Estimated by a model fitted to DFT

surrogate HSE06 gives a nearest-neighbor pair of a Mn_i interstitial and a Be_i interstitial in C in Fd-3m (remark: shallow levels aren't counted) a transition level for +1/0 relative to the VBM of 4.1 eV.
ML-HSE06 predicts that Si occupying one O site directly beside the K_i defect in wurtzite ZnO in P63mc (remark: shallow levels aren't counted) has a +3/+1 ionization level above the VBM of 0.59 eV.
ML-HSE06 predicts that a complex of Se on the O site and a Hf vacancy in hafnon, HfSiO4 (remark: shallow levels aren't counted) has a transition level above valence band (-2/-3) of 3.54 eV.
ML-estimated HSE06 predicts that Ti on La's site next to interstitial O in hexagonal La2O3 in P-3m1 (remark: shallow levels aren't counted) has an energy of the +1/-1 transition above the valence band top of 1.85 eV.
ML-HSE06 predicts that the F_As-N_As pair in zinc-blende GaAs (remark: shallow levels aren't counted) has a transition level for +2/+1 relative to the VBM of 0.65 eV.
ML-HSE06 gives an extra Cl atom between lattice sites next to Se occupying one O site in m-ZrO2 (remark: shallow levels aren't counted) a thermodynamic charge transition level (+5/+3) from the valence band of 0.72 eV.
estimated HSE06 predicts that a Nb_Zn substitution paired with Sn on the Ga site in crystalline InGaZnO4, with Ga and Zn ordered in rows (remark: shallow levels aren't counted) has a E(+4/+3) − E_VBM of 1.87 eV.
ML-HSE06 predicts that the nearest-neighbour configuration of the H interstitial and Ti on the B sublattice in cubic BN (remark: shallow levels aren't counted) has a (+1/0) level measured from the valence band maximum of 2.74 eV.